ML-r2SCAN+rVV10 gives K2CuVS4 (space group Fddd) (temperature: 300) a mean lattice thermal conductivity with one isotope of each element at 300 K by the Boltzmann equation in r2SCAN of 1.10 W/(m K).
ML-r2SCAN+rVV10 predicts that Nb3TaGd12O28 (space group C2/m) (temperature: 300) has a mean lattice thermal conductivity with one isotope of each element at 300 K by the Boltzmann equation in r2SCAN of 3.3 W/(m K).
ML-r2SCAN+D4 gives ordered MnSe0.75S0.25 (space group Cmcm) a mean lattice thermal conductivity with one isotope of each element at 300 K by the Boltzmann equation in r2SCAN of 2.57 W/(m K).
ML-r2SCAN predicts that Ca3Ba2Ge2N6 (space group C2/c) (at 300 K) has an isotopically pure lattice thermal conductivity of 2.02 W/(m K).
ML-r2SCAN gives ZnB2Se4 (space group I-4) (temperature: 300) a mean lattice thermal conductivity with one isotope of each element at 300 K by the Boltzmann equation in r2SCAN of 13.0 W/(m K).
ML-r2SCAN+rVV10 gives Zn2SiTe4 (space group I-42m) (at 300 K) an isotopically pure lattice thermal conductivity of 5.6 W/(m K).
ML-r2SCAN gives ZnAs2 (space group I4122) a mean lattice thermal conductivity with one isotope of each element at 300 K by the Boltzmann equation in r2SCAN of 4.7 W/(m K).
ML-r2SCAN gives PtK2O3 (space group Fddd) (at 300 K) an isotopically pure lattice thermal conductivity of 4.9 W/(m K).
ML-r2SCAN+U predicts that CsGe2V2O7Cl (space group Pma2) (at 300 K) has an isotopically pure lattice thermal conductivity of 1.61 W/(m K).
ML-r2SCAN gives BeHgGe2Sb4 (space group I-4) a mean lattice thermal conductivity with one isotope of each element at 300 K by the Boltzmann equation in r2SCAN of 5.7 W/(m K).
ML-r2SCAN gives Ga6Ra3Cs2Se8S4 (space group Fmmm) a mean lattice thermal conductivity with one isotope of each element at 300 K by the Boltzmann equation in r2SCAN of 0.61 W/(m K).
ML-r2SCAN predicts that NbNa7O6 (space group R3) (at 300 K) has an isotopically pure lattice thermal conductivity of 2.54 W/(m K).
ML-r2SCAN+U predicts that MoPO4F (space group C2/m) (at 300 K) has an isotopically pure lattice thermal conductivity of 4.8 W/(m K).
ML-r2SCAN+rVV10 predicts that GaLiTe2 (space group I-42d) has a mean lattice thermal conductivity with one isotope of each element at 300 K by the Boltzmann equation in r2SCAN of 6.0 W/(m K).
ML-r2SCAN+rVV10 predicts that SnHfTe4 (space group Cmc21) has a mean lattice thermal conductivity with one isotope of each element at 300 K by the Boltzmann equation in r2SCAN of 2.52 W/(m K).
ML-r2SCAN+U predicts that CoGa2HfO6 (space group R3) (at 300 K) has an isotopically pure lattice thermal conductivity of 6.0 W/(m K).
ML-r2SCAN predicts that Fe4CaBaO8 (space group Imm2) (at 300 K) has an isotopically pure lattice thermal conductivity of 2.57 W/(m K).
ML-r2SCAN predicts that HoS2 (space group P-1) (temperature: 300) has a mean lattice thermal conductivity with one isotope of each element at 300 K by the Boltzmann equation in r2SCAN of 3.5 W/(m K).
ML-r2SCAN predicts that RbPO3 (space group Pbcm) (temperature: 300) has a mean lattice thermal conductivity with one isotope of each element at 300 K by the Boltzmann equation in r2SCAN of 1.03 W/(m K).
ML-r2SCAN predicts that Lu2O2Te (space group Pmmn) (at 300 K) has an isotopically pure lattice thermal conductivity of 5.8 W/(m K).
ML-r2SCAN predicts that scottyite (Cu2BaSi2O7) (at 300 K) has an isotopically pure lattice thermal conductivity of 3.08 W/(m K).
ML-r2SCAN gives NbP2O7 (space group P21) (at 300 K) an isotopically pure lattice thermal conductivity of 2.16 W/(m K).
ML-r2SCAN+U gives MnV4O5 (space group C2/m) (at 300 K) an isotopically pure lattice thermal conductivity of 18.4 W/(m K).
ML-r2SCAN predicts that Ca2CdS3 (space group P-3m1) has a mean lattice thermal conductivity with one isotope of each element at 300 K by the Boltzmann equation in r2SCAN of 3.5 W/(m K).